{"formula": "CdAl2S4", "sg": "Pc", "xc": "ML-r²SCAN+rVV10", "r2SCAN-BTE orientationally averaged lattice thermal conductivity at 300 K in the isotopically pure limit [W/(m K)]": 4.6}